Rough figures, taken from calculations and perturbed at random

Task: estimate the approximate DFT-HSE06 result for In on Hf's site next to interstitial Li in monoclinic HfO2 (space group P21/c).
Answer: binding energy (positive if they attract) (In_Hf(-1) + Li_i(+1) → In_Hf–Li_i(0)) 0.36 eV

Q: What does approximate DFT-HSE06 give for the Ca_Ga–S_N pair in wurtzite gallium nitride?
A: The binding energy (positive if they attract) (Ca_Ga(-1) + S_N(+1) → Ca_Ga–S_N(0)) is 0.36 eV.